Output of a DFT surrogate for known or invented materials:

Ag6 Na1 O8 Sc1 [Cmmm] by ML-r2SCAN+U => formation energy from the elements -0.9 eV per atom
Ga4 Mg1 Mo1 Pt4 Rh3 [Cmcm] by ML-DFT-r2SCAN => formation energy from the elements -0.6 eV per atom
Ag2Mg3P10 [R3m] by ML-DFT-r2SCAN => conduction-band effective mass 0.4 m_e
YPd3 on an AlGaAs2(110) substrate by ML-DFT-r2SCAN => specific interfacial energy 0.3 J/m2
Br1 Cu1 O2 Sr2 [R-3m], H_i by ML-DFT-HSE06 (remark: further charges may be stable) => ε(+1/0) − E_v 2.2 eV
Cu(111) (Fm-3m)/BaTiO3(100) (Amm2) interface by ML-r2SCAN+rVV10 with HSE06 band edges (remark: this method failed a lab check) => electron injection barrier 0.2 eV
Ca2 Pt2 Sn1 [C2/c] by ML-DFT-r2SCAN => unscreened plasma frequency ω_p from the r²SCAN functional 3.2 eV
Ga2SiS5 [P-1], temperature: 300 by ML-DFT-r2SCAN => κ_L (avg., isotopically pure, 300 K, r2SCAN-BTE) 3.1 W/(m K)
amorphous Sb32Si4Se49Te15 by ML-r2SCAN+D3 (remark: a learned potential made the glass) => formation energy -0.2 eV per atom
amorphous La65Mo22C13 (mass density 2.745 g cm⁻³) by ML-DFT-r2SCAN (remark: a learned potential made the glass) => low-frequency dielectric constant 18
amorphous Co59Al20Si10Zr11 oxide by ML-r2SCAN with HSE06's shift (remark: a learned potential made the glass; this method failed a lab check) => predicted E_g (Tauc) 4.1 eV
ScNi2Ga on a 3C-SiC(100) substrate by ML-r2SCAN with HSE06 band edges (remark: this method failed a lab check) => electron injection barrier 0.4 eV